Machine-learning estimates, not calculations

crystal, theory, remark, result
Pt(111) bonded to Y2Si2O7(111), ML-predicted r²SCAN+rVV10, this method failed a lab check: a work of adhesion's change between two substrates, interface separation energy 0.95 J/m2
Ti2AlN(0001) [P63/mmc] deposited on Ni3C(11-23) [R-3c], ML-predicted r²SCAN+rVV10, -, work of separation per unit area 6.11 J/m2
YPt3(111) [Pm-3m] deposited on Al5C3N(0001) [P63/mmc], ML-predicted r²SCAN+rVV10, this method failed a lab check: work of separation, work of separation per unit area 1.73 J/m2
I4/mcm Mo5Si3(101) on R-3m PtCoO2(0001), ML-predicted r²SCAN+rVV10, -, work of separation per unit area 6.3 J/m2